Machine-learning estimates for possibly hypothetical materials (not first-principles results):

According to an ML model of the study of a defect (r²SCAN, against HSE06's band edges), interstitial H in Bi2Si2O7 (space group C2/m) (remark: further charges may be stable) has a defect formation energy (DFE) with E_F at the center of the band gap, under defect-favoring growth conditions of 0.45 eV.
According to an ML model of the study of a defect (r²SCAN+rVV10, against HSE06's band edges, with one trapped carrier's self-interaction removed), a substitutional N impurity at the Se site (N_Se) in monoclinic CdSrGe₂Se₄ (space group No. 3) (remark: further charges may be stable) has a defect formation energy (DFE) with E_F at the center of the band gap, under defect-favoring growth conditions of 2.09 eV.
According to ML-r²SCAN with HSE06 band edges, La on Ga's site in TlLaGa4S8 (space group Fddd) (in the growth that favours it most) (remark: further charges may be stable) has a defect formation energy at mid-gap of 1.75 eV.
According to ML-r²SCAN with HSE06 band edges, a substitutional La impurity at the Hg site (La_Hg) in rhombohedral HgGa₄P₄Se (space group No. 160) (growth conditions giving the lowest defect formation energy) (remark: further charges may be stable) has a defect formation energy at mid-gap of 2.20 eV.
According to ML-r²SCAN with HSE06 band edges, interstitial O in LiBTeO5 (space group P21/c) (in the growth that favours it most) (remark: further charges may be stable) has a defect formation energy at mid-gap of 3.19 eV.
At the ML-r²SCAN with HSE06 band edges level, a substitutional F impurity at the O site (F_O) in triclinic Hg₂CdO₂(SO₄) (space group No. 2) (growth conditions giving the lowest defect formation energy) (remark: further charges may be stable) shows a defect formation energy at mid-gap of 0.19 eV.
At the ML-r²SCAN with HSE06 band edges level, a substitutional Cr impurity at the Sc site (Cr_Sc) in monoclinic Sc₂Se₃ (space group No. 12) (growth conditions giving the lowest defect formation energy) (remark: further charges may be stable) shows a defect formation energy at mid-gap of 0.23 eV.
According to ML-r²SCAN with HSE06 band edges, a Ca-on-Si antisite (Ca_Si) in monoclinic Na₂CaSi₅O₁₂ (space group No. 13) (growth conditions giving the lowest defect formation energy) (remark: further charges may be stable) has a defect formation energy at mid-gap of 2.60 eV.
At the ML-r²SCAN with HSE06 band edges level, an As-site vacancy (V_As) in monoclinic Cs₃AsTe₃ (space group No. 11) (growth conditions giving the lowest defect formation energy) (remark: further charges may be stable) shows a defect formation energy at mid-gap of 0.87 eV.
At the ML-r²SCAN with HSE06 band edges level, a substitutional Li impurity at the Mg site (Li_Mg) in orthorhombic MgAl₂S₄ (space group No. 62) (growth conditions giving the lowest defect formation energy) (remark: further charges may be stable) shows a defect formation energy at mid-gap of -0.07 eV.
At the ML-r²SCAN+rVV10 with HSE06 band edges level, Cd vacancy in Li2CdGeTeSe3 (space group Cm) (in the growth that favours it most) (remark: further charges may be stable) shows a defect formation energy at mid-gap of 1.29 eV.
According to ML-r²SCAN with HSE06 band edges, a substitutional Si impurity at the Ga site (Si_Ga) in rhombohedral GaCoF₆ (space group No. 148) (growth conditions giving the lowest defect formation energy) (remark: further charges may be stable) has a defect formation energy at mid-gap of -0.21 eV.
At the ML model of the study of a defect (r²SCAN, against HSE06's band edges) level, a substitutional Mn impurity at the Ga site (Mn_Ga) in tetragonal Zn₂GaPN₄ (space group No. 82) (remark: further charges may be stable) shows a defect formation energy (DFE) with E_F at the center of the band gap, under defect-favoring growth conditions of 0.97 eV.
According to ML-r²SCAN with HSE06 band edges, a substitutional Zr impurity at the Ba site (Zr_Ba) in tetragonal BaZnAsF (space group No. 129) (growth conditions giving the lowest defect formation energy) (remark: further charges may be stable) has a defect formation energy at mid-gap of 1.40 eV.
At the ML model of the study of a defect (r²SCAN, against HSE06's band edges) level, interstitial O (Oᵢ) in triclinic Sr₃CaY₂Ti₄O₁₅ (space group No. 2) (remark: further charges may be stable) shows a defect formation energy (DFE) with E_F at the center of the band gap, under defect-favoring growth conditions of 2.05 eV.
According to ML-r²SCAN with HSE06 band edges, a Si-site vacancy (v_Si) in trigonal Ca₃Al₃VSi₂O₁₄ (space group No. 150) (growth conditions giving the lowest defect formation energy) (remark: further charges may be stable) has a defect formation energy at mid-gap of 5.62 eV.